- Ba8Pt5 in R-3m: ML-r²SCAN shear modulus 10.0 GPa